Estimates, from a fitted model

# ML-estimated low-frequency dielectric constant; ML-estimated E_g [eV]; ML-estimated formation enthalpy per atom [eV/atom]; ML-estimated indentation hardness [GPa]; ML-estimated characteristic Debye temperature [kelvin]
Ga₃Zn₄PrO₁₀ (Cm, No. 8) is 11.0 3.46 -2.2 7.5 428
Ti₅GdO₉ is 19.1 0.51 -3.3 11.3 576
La4N2S1.5O1.5 is 20.5 2.41 -2.6 5.9 280
Sr2Bi2S5 is 51 1.29 -1.2 1.37 226
ZnTi₂Ba₂O₇ is 23.3 3.96 -3.1 7.1 389
FeO0.79F0.21 is 15.9 2.34 -1.6 4.68 435
Rh2(TeO4)3 is 10.4 1.94 -1.0 10.0 454
Pd₃BaSr₂O₆ is 13.8 1.63 -1.9 5.2 284
BaRu₀.₈₄Mg₀.₁₆O₃ (P6₃/mmc, No. 194) is 35.9 0.39 -2.2 7.8 358
Na₂CaI₂Cl₂ is 6.7 5.73 -2.0 0.52 188
Ba5Nb2V2O15 is 16.4 3.34 -3.1 4.27 331
V₉Se₁₁ is 16.8 0.84 -0.9 4.13 316
Sr₂HoNb₀.₄V₀.₆Ce₀.₀₁₈S₆.₀₃₆ is 18.7 1.12 -1.9 3.10 282
MoCu₂SO₇ is 9.2 2.12 -1.4 3.37 296
PrH₄S₂NO₈ is 7.4 6.16 -1.6 2.20 341
Na₀.₁₅Li₂.₈₅N is 9.6 2.24 -0.42 4.04 636